Machine-learning estimates, not calculations

Task: estimate the ML-predicted HSE06 hybrid DFT result for Br_i migration in SiO2 (P3221) (α-quartz, q = +3).
Answer: migration barrier 0.88 eV

Q: What does ML-estimated HSE06 hybrid DFT give for a Ga–Mo defect pair (GaAs–MoGa) in GaAs?
A: The binding energy E_b (E_F at midgap, positive if bound) is 1.55 eV.

Q: What does surrogate r2SCAN meta-GGA give for Nb_i migration in HfSiO4 (I41/amd) (zircon-type, q = +1)?
A: The migration barrier is 0.56 eV.

Q: What does estimated HSE06 hybrid DFT give for K on Ga's site next to Sn on Zn's site in InGaZnO4 (P2/m) (an ordered alloy)?
A: The binding energy E_b (E_F at the CBM, positive if bound) is 1.34 eV.

Task: estimate the ML-predicted HSE06 hybrid DFT result for a Be–In defect pair (BeSi–InC) in 4H-SiC.
Answer: binding energy E_b (E_F at the VBM, positive if bound) 3.42 eV

Q: What does estimated HSE06 hybrid DFT give for an As–Na defect pair (As_Si–Na_i) in Si?
A: The binding energy E_b (E_F at the CBM, positive if bound) is 0.09 eV.

Task: estimate the surrogate HSE06 hybrid DFT result for a Hf–Mn defect pair (Hf_Ga–Mn_i) in beta-Ga2O3.
Answer: binding energy E_b ((Hf_Ga-Mn_i)^3+ formed from Hf_Ga^+ + Mn_i^2+, positive if bound) -0.89 eV

Task: estimate the estimated HSE06 hybrid DFT result for an As–F defect pair (As_Hf–F_i) in monoclinic HfO2 (remark: shallow levels aren't counted).
Answer: (4−/2−) defect level above the top of the valence band 5.05 eV